crystal & space group & system & functional & remark & result \\
\hline
Cmc2₁ Si₂N₂O(010) on top of P4₂/mnm Bi₂MgO₆(101) & - & - & ML-r2SCAN+rVV10 & this method failed a lab check & work of separation (WoS) 2.74 J m⁻² \\
SrNi2Fe(PO4)3 & Imma & (110) surface, from the bulk band edges & ML-r2SCAN+U & - & ionisation energy 6.80 eV \\
tetragonal AlO₆Sr₂Ta & I4/m, no. 87 & at 300 K & ML-DFT-r2SCAN & - & k_L (no isotope scattering) 6.0 W/(m K) \\
ScB₁₂ contact to diamond(111) & - & - & ML-r2SCAN with HSE06 band edges & this method failed a lab check & electron Schottky barrier 4.63 eV \\
NaZnP & P4/nmm & N on P's site & ML-DFT-HSE06 & further charges may be stable & ε(0/1-) − E_v 1.67 eV \\
R3̄m SrZrN₂(101̄4)/P4/nmm BiOF(001) & - & - & ML-r2SCAN+rVV10 with HSE06 band edges & - & valence band offset E_v(SrZrN₂) − E_v(BiOF) 3.21 eV \\
α-Cr & - & dilute solid solution of zinc & ML-DFT-r2SCAN & - & enthalpy of solution from the pure element 0.48 eV \\
Ta(110) on TiC(001) (rock salt structure) & - & - & ML-r2SCAN+rVV10 & this method failed a lab check & interfacial cleavage energy 3.99 J m⁻² \\
tetragonal Ag₂LaZn₄ & I4/mmm, no. 139 & - & ML-DFT-r2SCAN & - & predicted band gap 0.00 eV \\
orthorhombic Au₂BiMg(001) surface & Pmmn, no. 59 & - & ML-DFT-r2SCAN & - & WF 4.22 eV \\
triclinic C₁₄H₁₅FN₄O₄ & P1̄, no. 2 & - & ML-DFT-r2SCAN & - & high-frequency dielectric constant ε_∞ (r2SCAN) 2.87 \\
rhombohedral Hf₄N₅U(213̄1) surface & R3̄m, no. 166 & - & ML-DFT-r2SCAN & - & WF 2.98 eV \\
amorphous As9Ge7S84 & - & - & ML-r2SCAN+rVV10 & a learned potential made the glass & elastic modulus 10.8 GPa \\
HfO₂/largely disordered CaTi interface & - & - & ML-DFT-r2SCAN & a learned potential made the glass & ideal work of separation with unrelaxed surfaces 3.82 J m⁻² \\
Ba₀.₅Ca₀.₅Zr₀.₇₅Ge₀.₂₅O₃/BiScO₃, strained to KTaO₃ (001) & - & - & an ML model of a dielectric-dependent hybrid + spin-orbit coupling & this method failed a lab check & valence band offset E_v(Ba₀.₅Ca₀.₅Zr₀.₇₅Ge₀.₂₅O₃) − E_v(BiScO₃) -1.40 eV \\
tetragonal F₅NTi & P4̄, no. 81 & - & ML-DFT-r2SCAN & - & m_e* 11.5 m_e \\
monoclinic As₂BiNaO₇ & C2, no. 5 & - & ML-DFT-HSE06 & - & predicted band gap 4.43 eV \\
monoclinic BiO₆TlZn₄ & P2/c, no. 13 & - & ML-DFT-r2SCAN & - & enthalpy of formation -1.35 eV atom⁻¹ \\
GaAs₀.₅₆₂₅P₀.₁₂₅Sb₀.₃₁₂₅/AlP, strained to GaAs (001) & - & - & ML-HSE06 + spin-orbit coupling & this method failed a lab check & valence band offset E_v(GaAs₀.₅₆₂₅P₀.₁₂₅Sb₀.₃₁₂₅) − E_v(AlP) 1.36 eV \\
orthorhombic Al₃CoO₁₀Ti₂ & P2₁2₁2, no. 18 & - & ML-DFT-r2SCAN & without LO-TO splitting & highest phonon wavenumber at q = 0 (without LO–TO splitting) 843 cm⁻¹ \\
monoclinic K₃MnO₈Pd₃ & C2/m, no. 12 & - & ML-DFT-r2SCAN & - & predicted band gap 0.80 eV \\
R3̄m CuGaO₂(011̄2)/P2₁/m ZrS₃(001) & - & - & ML-r2SCAN+rVV10 with HSE06 band edges & - & valence band offset E_v(CuGaO₂) − E_v(ZrS₃) 0.87 eV \\
amorphous Ta77As23 oxynitride with 23% N & - & - & ML-DFT-HSE06 & a learned potential made the glass & predicted E_g including tail states 3.39 eV \\
orthorhombic AuO₄ScSe & Cmcm, no. 63 & antisite Sc on the Au sublattice & ML-DD-RSH-CAM & further charges may be stable & ε(1+/0) − E_v 2.22 eV \\